| formula | symmetry | functional | E$_{vac}$ − E$_{VBM}$ [eV] |
|---|---|---|---|
| Li$_4$Y$_3$Zr$_3$Ag$_3$Bi$_4$S$_{20}$ (100) | Imma | ML-r2SCAN | 5.43 |